We used a machine-learned model to estimate what the named method would give for every value below; these are not calculations or measurements. Some random noise has been added.

The ML-HSE06 value of the total complex binding energy (summed formation energies of the neutral constituents minus that of the neutral cluster) for a single BeSn3V defect in Si (Fd-3m) is about 4.3 eV.
Turning to Ti occupying one Ge site paired with interstitial Co at nearest-neighbour distance in quartz-type GeO2, the ML-HSE06 pair dissociation energy (energy needed to split the neutral pair into isolated neutral defects) amounts to about 1.8 eV.
In this work, the pair dissociation energy (energy needed to split the neutral pair into isolated neutral defects) for H occupying one Te site paired with interstitial Co at nearest-neighbour distance in ZnTe (F-43m) at the ML-HSE06 level is 2.48 eV.
Based on ML-HSE06, the binding energy (cost of moving the two defects far apart, all species neutral) for Y on the Mo sublattice adjacent to substitutional F on the Se site in monolayer MoSe2 is estimated at 2.1 eV.
According to ML-HSE06, the complex binding energy (sum of the two neutral formation energies minus that of the neutral pair) for Li on the Ca sublattice directly beside a vacant Ca site in CaF2 (Fm-3m) equals about 0.0 eV.
For Cd(0001) deposited over 1.3e15 atoms/cm² of F on baddeleyite-type HfO2(001) (remark: this method failed a lab check: a work of adhesion's change between two substrates), the interfacial work of separation (both surfaces relaxed, impurity retained by the one that binds it more strongly) expected from ML-r2SCAN+rVV10 is 1.7 J/m².
Our ML-r2SCAN+rVV10 estimate of the separation energy per unit area (after relaxation, impurity kept on the side that minimizes the energy) for Al-ended 211 MAX-type Ti2AlC(0001) covered first with C at 9.3 atoms per nm² and then with TiN(001) (remark: this method has passed no lab check, and failed one on pairs that react) is 0.4 J/m2.
For a single Cr interstitial and one C atom in an interstitial position in adjacent positions in the zinc-blende GaAs lattice (remark: all defects neutral), the pair binding energy at the ML-HSE06 level of theory is 2.8 eV.
Question: For a single Cr interstitial at the buried interface of VSi2-covered Ge(111) (remark: an idealized interface), what is the segregation energy (final minus initial energy as the dopant leaves the semiconductor interior for the best interface site) in ML-r2SCAN? Answer: -3.47 eV.
Note that the ML-HSE06 neutral-state binding energy for the P_C substitutional defect immediately neighbouring the Ru_Si substitutional defect in 3C-SiC is about 3.1 eV.
Result for the Sn(100)/PtSi(111) (MnP structure) interface with 5.3 atoms/nm² of S (remark: not checked against measurements), ML-r2SCAN level, interfacial work of separation: 0.9 J/m2.
Turning to zinc-blende CdTe with a single P atom replacing Cd sitting right next to a single Ni interstitial, the ML-HSE06 pair binding energy (neutral charge states, negative if unbound) amounts to about 2.18 eV.
Checked the ML-r2SCAN best-site segregation energy for the Cu_i defect at the interface between ZrMo2 and Si(110) (remark: an idealized interface) and got -1.86 eV.
Checked the ML-HSE06 pair binding energy (neutral charge states, negative if unbound) for AlN with one Hf atom in place of a host Al atom sitting right next to Cd occupying one Al site and got 4.67 eV.
At the ML-r2SCAN level, the interface segregation energy (referenced to the dopant inside the semiconductor, negative if the best interface site attracts it) for Ge on the Si sublattice at an interface site in the Gd5Si3/Si(111) stack (remark: an idealized interface) is about -0.4 eV.
Method: ML-r2SCAN; property: bulk-to-interface transfer energy (dopant energy at the best interface site minus that in the semiconductor); structure: substitutional Se where EuSi2 meets Si(001) (remark: an idealized interface); value: -4.12 eV.
The ML-r2SCAN+rVV10 prediction for the separation energy per unit area (after relaxation, impurity kept on the side that minimizes the energy) of an overlayer of In(101) on TiSi2(010) (C54 structure) with 8.6 atoms of B per square nanometre at the buried interface (remark: this method has passed no lab check, and failed one on pairs that react) is 1.1 J/m2.
The table lists the ML-r2SCAN solute segregation energy (energy with the dopant at its preferred interface site less that with it in the semiconductor) for S on the Si sublattice at the interface of Si(110) with an overlayer of Ca5Ge3 (remark: an idealized interface) as -3.08 eV.
